Estimates, from a fitted model

ML-estimated refractive index:
Rb2CaHfCl8 1.6
HgIn₂O₄ 2.2
Nb₀.₆₂Ta₀.₃₈HoO₄ 2.1
KAlC₂N₂ 1.6
GaN₀.₉₁As₀.₀₉ 2.5
NaCa₉InGe₅O₉ 2.5
BaIn₂Te₄ 2.8
Ca₃Fe₂Si₃S₁₂ 2.3
Na₂Lu₂Er₂SeO₁₀ 1.9
ZrCuAgTe3 3.5
Zn₀.₉₇Co₀.₀₁₄Fe₀.₀₁Ca₀.₀₀₆C₀.₉₅Ti₀.₀₅O₃ 1.8
SrV₂SiO₈ 1.9
Mg0.0054Sr0.129Cd0.5356Pb0.33F2 1.6
RbAg(SC)2 2.0
BaCaI₆Sr 1.9
Cs₂Ba₃(Ta₂O₇)₂ 2.1
SrFe₂Si₃MoO₁₃ 1.9
K2Ca2Mo3O12 1.7
K₀.₉₆Na₀.₀₄FeSe₂O₈ 1.8
Mg₂.₉₇Mn₀.₀₃V₂O₈ 1.9
MnSr₂F₆ 1.5
TlHg₃P₂Br₃ 2.7
H2PdO3 2.5
BaC₂Se₂N₂ 1.9
As₂Cd₁.₂Zn₁.₈ 3.9
CeO₀.₆F₀.₄BiS₂ 3.2
Na₃MnVCO₇ 1.7
Ba₆Ca₉B₇N₁₇ 2.1
CuH₄Pb₂(BrO₂)₂ 2.0
SrBe₃Si₄N₈ 2.1
Pb0.9Cd0.1F2 1.8
Fe2Te3H8O12Br2 (P213) 2.0